Surrogate-model predictions

| Crystal | Symmetry | System | Theory | Remark | Result |
|---|---|---|---|---|---|
| 2H-AlN | - | complex of iron substituting for aluminum and a Si_Al substitution | ML-predicted HSE06 | shallow levels aren't counted | position of the +1/0 level above the VBM 2.74 eV |
| 4H-SiC | - | nearest-neighbor pair of S on the C site and Mg on the C site | ML-HSE06 | shallow levels aren't counted | transition level above valence band (+2/+1) 0.84 eV |
| α-Al2O3 | R-3c | 1NN complex of C at an interstitial site with one Y atom in place of a host Al atom | ML-predicted HSE06 | shallow levels aren't counted | 0/-1 charge-state transition energy above the VBM 5.06 eV |
| β-Ga2O3 | C2/m | complex of Nb substituting for Ga and Al on the Ga sublattice at nearest-neighbour separation | ML-predicted HSE06 | shallow levels aren't counted | transition level above valence band (+1/0) 3.61 eV |
| β-Si3N4 | - | Y at a Si site beside a Be_Si substitution | surrogate HSE06 | shallow levels aren't counted | ε(+1/0) above the valence band maximum 0.33 eV |
| polar orthorhombic HfO2 | Pca21 | In_Hf substitution beside arsenic at an oxygen site | ML-HSE06 | shallow levels aren't counted | +4/+2 level, VBM-referenced 1.89 eV |
| HfSiO4 | I41/amd | C on O's site next to Ge on Hf's site | estimated HSE06 | shallow levels aren't counted | transition level above valence band (-2/-4) 6.16 eV |
| anatase TiO2 | I41/amd | Mo on Ti's site next to Re on Ti's site | estimated HSE06 | shallow levels aren't counted | energy of the +2/+1 transition above the valence band top 3.26 eV |
| germanium | - | complex of a V_Ge vacancy and interstitial nitrogen | ML-predicted HSE06 | shallow levels aren't counted | ε(-1/-2) above the valence band maximum 0.64 eV |
| monoclinic ZrO2 | - | complex of Ta at a Zr site and an extra, interstitial Mn atom | ML-HSE06 | shallow levels aren't counted | ε(-1/-2) referenced to the valence band edge 5.17 eV |
| 3C-GaP | - | nearest-neighbor pair of Te at a P site and Mo on the Ga site | ML-predicted HSE06 | shallow levels aren't counted | E(+2/+1) − E_VBM 0.69 eV |
| wurtzite GaN | - | nearest-neighbour configuration of an extra Cu atom between lattice sites and In on the Ga sublattice | surrogate HSE06 | shallow levels aren't counted | thermodynamic charge transition level (+1/-1) from the valence band 3.11 eV |
| alpha-quartz germanium(IV) oxide | P3121, No. 152 | interstitial vanadium complexed with Ge-site Mg | ML-estimated HSE06 hybrid DFT | shallow levels aren't counted | transition level above valence band (+1/0) 2.29 eV |
| hexagonal BN | - | O on the N sublattice and the In_B substitutional defect side by side | ML-estimated HSE06 | shallow levels aren't counted | 0/-1 ionization level above the VBM 3.87 eV |
| tetragonal SrTiO3 | I4/mcm | nearest-neighbour pair of In on the Ti sublattice and the Mg-on-Ti substitution | ML-predicted HSE06 | shallow levels aren't counted | E(0/-1) − E_VBM 0.47 eV |
| cubic Sc2O3 | Ia-3 | H_i interstitial beside Cu replacing a Sc atom | ML-estimated HSE06 | shallow levels aren't counted | 0/-1 level relative to the VBM 2.55 eV |